Estimates for ideal, clean interfaces

Crystal, Functional, Remark, Work of separation [J/m²]
P-3m1 PtS2(0001) on P63/mmc MoS2(0001), ML-predicted r²SCAN+rVV10, -, 0.28
cubic RbBr(100) covered by trigonal CaZn2As2(0001), ML-predicted r²SCAN+rVV10, -, 0.36
bct In(110) covered by tetragonal CuAu(110), ML-predicted r²SCAN+rVV10, -, 2.02
tetragonal TaO2(100) covered by hexagonal Ti(0001), ML-predicted r²SCAN+rVV10, -, 4.27
P6/mmm La10Si8O3(10-10) on P-31m SrSb2O6(11-20), ML-predicted r²SCAN+rVV10, this method failed a lab check: work of separation, 2.79
P-3m1 Ni2In3(10-10) on Im-3m Ra(110), ML-predicted r²SCAN+rVV10, -, 1.73
Pm-3m HfRu(100) on C2/c GdNbO4(110), ML-predicted r²SCAN+rVV10, this method failed a lab check: work of separation, 2.16
rhombohedral AlF3(10-11) covered by trigonal GaAsO4(0001), ML-predicted r²SCAN+rVV10, -, 1.57
cubic SiC2N4(100) covered by tetragonal WSi2(001), ML-predicted r²SCAN+rVV10, this method failed a lab check: work of separation, 1.4
cubic Ca(110) covered by orthorhombic Hf3AlN(021), ML-predicted r²SCAN+rVV10, -, 1.87
monoclinic Cu2SnS3(010) covered by B1 LiF(100), ML-predicted r²SCAN+rVV10, -, 0.32
rhombohedral Sr2NI(0001) covered by orthorhombic KAuO2(001), ML-predicted r²SCAN+rVV10, -, 0.22